Values estimated by a neural network

PbZr0.5Ge0.5O3/La0.5Y0.5ScO3 on SrTiO3(001) by an ML model of a dielectric-dependent hybrid with spin–orbit coupling (remark: this method failed a lab check) → conduction band offset ΔEc (positive if lower in PbZr0.5Ge0.5O3) 2.46 eV
CsMn4Se8 in R-3m by ML-r2SCAN → formation energy -0.81 eV per atom
Eu12WMo3Te2O36 in P21/m by ML-r2SCAN → ε(0) 18.7
Li3GeS2 in P2/m, Li–Ge exchange defect, charge: 0 by ML-r2SCAN → total energy change on exchanging the positions of two nearby atoms 1.18 eV
WSiO5 in P4/n, (001) surface by ML-r²SCAN+U+rVV10 → ionisation energy 8.93 eV
GaN covered by Mg0.8Ti0.2O1.03N0.11 by ML-r²SCAN with hybrid band edges (remark: a learned potential made the glass; this method failed a lab check) → conduction band offset ΔEc (positive if lower in GaN) 1.12 eV
Cs2PoO3 in Cmcm by ML-r²SCAN+rVV10 → rigidity modulus 12.7 GPa
amorphous Si0.45Al0.42Y0.13O0.863N0.575 by an ML model of a learned potential → density 3.23 g/cc
I-42d ZnSnSb2(110) on R-3m CaCN2(01-12) by ML-r²SCAN+rVV10 (remark: this method failed a lab check) → W_sep 0.40 J m⁻²
AgScO2(0001)/RbHoSe2(10-14) junction by ML-r²SCAN+rVV10 with HSE06 band edges (remark: 4f levels left out) → valence band offset ΔEv (positive if lower in RbHoSe2) 0.09 eV
Be2BPN4 in Pc by ML-r2SCAN → compression modulus 270 GPa
Fm-3m Co2FeGa(110) on P-3m1 SrMg2As2(0001) by ML-r²SCAN+rVV10 with HSE06 band edges (remark: this method failed a lab check) → electron barrier height 0.61 eV
W4GeP3 in Pm, tungsten diffusing interstitially, path: the easiest by ML-r²SCAN on a learned potential's paths → E_mig 1.09 eV
Ti2AgZn3 in P4/mmm, Ag–Zn exchange defect, charge: 0 by ML-r2SCAN → total energy change on exchanging the positions of two nearby atoms -0.02 eV
ZrS3 in P21/m, substitutional phosphorus on the sulfur site (PS) by ML-r²SCAN+rVV10 with HSE06 band edges (remark: further charges may be stable) → acceptor ionization energy (0/−) 1.25 eV
antiperovskite Co3CuN, (111) facet by ML-r2SCAN → WF 5.27 eV
Ti6InAg3Cl7F39 in P-31c by ML-HSE06 → electronic dielectric constant 2.86
YOs3B in Pm-3m, (221) surface by ML-r2SCAN → WF 4.25 eV
Cu2AsPd29S4 in P1, (001) facet by ML-RPBE → DFT-RPBE CO adsorption energy -1.28 eV
Y3Ti2Zn8CoNi4 in P4/mmm, (001) facet by an ML model of the study of adsorption in HSE06 (starting from r²SCAN's structures) → HSE06 adsorption energy of OH -1.94 eV
AlMo3 in Fm-3m, (110) surface by ML-r2SCAN → r²SCAN ΔE_ads(O) -1.74 eV
PtIrTe4 in P2/m by ML-r2SCAN → formation energy -0.39 eV per atom
NdHg(100)/ScNiSb(100) interface by ML-r²SCAN+rVV10 with HSE06 band edges (remark: this method failed a lab check; 4f levels left out) → electron barrier height 0.18 eV
HfTi4Al2O13 in P63/mmc, (10-11) surface, from the bulk band edges by ML-HSE06 → ionisation energy 7.82 eV